{"formula": "Sr4ZnCuBi4", "sg": "Ibam", "xc": "ML-PBEsol + spin-orbit coupling", "intrinsic resistivity at 300 K [uOhm cm]": 100}
{"formula": "Cr2Na2SiS6", "sg": "C2/m", "case": "Cr antisite on the Si site, in the growth that favours it most", "xc": "ML-r2SCAN with HSE06 band edges", "remark": "further charges may be stable", "formation energy (E_F = E_g/2) [eV]": -0.12}
{"formula": "SnAl4SeBr16", "sg": "Pnnm", "xc": "ML-r2SCAN+U+rVV10", "remark": "without LO-TO splitting", "highest Γ-point phonon frequency [cm^-1]": 470}
{"formula": "BeAu on top of SiGe (100)", "xc": "ML-DFT (r2SCAN)", "energy per unit interface area [J m-2]": 0.87}